These calculated values have been blurred a little, so none is exact.

In the case of the Si0.5Ge0.5/Si(111) interface containing Cu interstitials (1.95×10¹⁴ cm⁻²) (remark: another sort of site lies lower; the alloy is an ordered stand-in), the segregation energy from bulk Si from approximate HSE06 is -0.02 eV.
We consider the interface of Ga0.25In0.75As with AlSb, coherently strained to (001)-oriented In0.875Al0.125As, for which the approximate HSE06 + SOC CBO (AlSb relative to In0.75Ga0.25As) is 1.40 eV.
Within the approximate r2SCAN+rVV10 with HSE06 band edges approximation, the electron injection barrier for monolayer GaSe on Sc(0001) (remark: the sheet didn't stay whole; this method failed a lab check: a barrier's change between two contacts, against spectra) takes the value 1.24 eV.
Our approximate HSE06 estimate of the association energy (positive means attraction) for Al_Zn• + V_Zn′′ ⇌ (Al_Zn-V_Zn)′ for Al on Zn's site next to a vacancy of Zn in zinc-blende ZnSe (F-43m) is about 0.85 eV.
Note on C on N's site next to Zn on Ga's site in wurtzite GaN (P63mc): metastable transition level ε(+4/+3) measured from the VBM with approximate HSE06 is about 0.33 eV.
For the CBO (LaOI relative to phosphorene) for LaOI/phosphorene bilayer, the approximate r2SCAN+rVV10 with HSE06 band edges value is 0.96 eV.
Approximate HSE06 predicts the association energy (positive means attraction) for neutral pair from neutral constituents for the (S_O + N_i) complex in monoclinic hafnium(IV) oxide (remark: S_O–N_i(0) can rearrange into a lower defect; S_O–N_i can rearrange into a lower defect; N_i can rearrange into a lower defect; a level of S_O–N_i may be missing) to be about 0.13 eV.
Using approximate r2SCAN, we find that the E(d = 3.74 Å) − E(nearest pair) for q = +3 (lowest found) for F on N's site next to Si on Ga's site in wurtzite GaN (P63mc) is about -0.61 eV.
Within approximate HSE06 + SOC, the VBO (Si0.71875Ge0.28125 relative to Si0.90625Ge0.09375) for the interface of Ge0.28125Si0.71875 with Ge0.09375Si0.90625, coherently strained to (001)-oriented Si comes to about -0.07 eV.
If you need the CBO (PtSeTe relative to Mo0.25W0.75S2) for PtSeTe/W0.75Mo0.25S2 bilayer, approximate r2SCAN+rVV10 with HSE06 band edges gives -0.07 eV.
The table lists the approximate r2SCAN energy of the highest saddle point for an impurity jump for vanadium migration by the vacancy mechanism in Al (Fm-3m, fcc, on Al's site, paired with a vacancy of Al) as about 1.5 eV.
For a system consisting of S_i migration in zinc monoxide (P6_3mc, wurtzite, q = 0), the approximate HSE06 Em (3D) is 1.0 eV.
The approximate dielectric-dependent hybrid + SOC data give the CBO (Sr0.5Pb0.5Hf0.5Ti0.5O3 relative to NaNbO3) for NaNbO3/Sr0.5Pb0.5Hf0.5Ti0.5O3 on SrTiO3(001) (remark: this method failed a lab check: barrier for electrons) as 1.1 eV.
The association energy (positive means attraction) for C_O× + La_Hf′ ⇌ (C_O-La_Hf)′ obtained with approximate PBE0 for the (C_O + La_Hf) complex in ordered Hf0.5Zr0.5O2 (Pc, atomically ordered alloy) is 0.3 eV.
The approximate HSE06 result for the ΔEm ([0 1 0] direction) of S_i migration in yttrium(III) fluoride (Pnma, orthorhombic, q = +2) is about 0.88 eV.
The predicted change in the band discontinuities (GaP minus silicon) for Sn_Si at the GaP/Si(001) heterointerface (1.69×10¹⁴ cm⁻²), using approximate HSE06, is about 0.0 eV.
The value we adopt for the approximate HSE06 association energy (positive means attraction) for neutral pair from neutral constituents of the (B_Ga + Be_Ga) complex in ZB gallium monoarsenide is -0.35 eV.
The approximate r2SCAN (Ansatz, on VASP's structure) change in electron Schottky barrier height for the C-for-Si substitution in layer 2 of a-Ti0.50(Si,Ge)0.50/Si0.5Ge0.5 interface sample 9 (site 1, NN: 2 Ge + 2 Si) is about 0.2 eV.
